Machine-learning estimates, not calculations

1. P63/mmc Co(0001) on Cmcm Ca3VN3(001): ML-estimated r2SCAN+rVV10 (remark: this method failed a lab check: work of separation) work of separation 1.92 J/m²
2. Sr2Ru3O10(10-1) on Ir3Si4(100): ML-estimated r2SCAN+rVV10 work of separation 3.68 J/m²
3. ZrIr3(100) on InGa3N4(010) [wurtzite (11-20)]: ML-estimated r2SCAN+rVV10 (remark: this method failed a lab check: work of separation) work of separation 3.9 J/m²
4. Pm-3m SrMg(100) on Fm-3m Cu(111): ML-estimated r2SCAN+rVV10 work of separation 2.13 J/m²
5. interface between Ni(111) and N-terminated δ-MoN-structured MoN(11−20): ML-estimated r2SCAN+rVV10 (remark: this method has passed no lab check, and failed one on pairs that react) work of separation 2.43 J/m²
6. CaMgC2O6(10-11) on GaPO4(10-10): ML-estimated r2SCAN+rVV10 work of separation 1.23 J/m²
7. Se(10-10) on CuBS2(101): ML-estimated r2SCAN+rVV10 work of separation 0.62 J/m²
8. BaAg2(112) on K2O(110): ML-estimated r2SCAN+rVV10 (remark: this method failed a lab check: work of separation) work of separation 0.92 J/m²
9. Fe(110) on PdCoO2(01-12): ML-estimated r2SCAN+rVV10 work of separation 3.36 J/m²
10. Ca2Ta2O7(100) on Fe2O3(01-12): ML-estimated r2SCAN+rVV10 work of separation 1.37 J/m²
11. Fm-3m Ag(100) on P63/mmc Zr(10-10): ML-estimated r2SCAN+rVV10 work of separation 2.69 J/m²
12. Ru5Si3(010) on PrHg(110): ML-estimated r2SCAN+rVV10 work of separation 3.56 J/m²
13. La3TaO7(100) on BaO(100): ML-estimated r2SCAN+rVV10 work of separation 0.9 J/m²
14. C2/c Cu6Sn5(001) on Fm-3m Ir(100): ML-estimated r2SCAN+rVV10 work of separation 4.02 J/m²
15. P-3m1 Ni2In3(0001) on Cmcm BaZnOS(001): ML-estimated r2SCAN+rVV10 (remark: this method failed a lab check: work of separation) work of separation 0.64 J/m²
16. DyH2(111) on Mo2C(101): ML-estimated r2SCAN+rVV10 work of separation 2.94 J/m²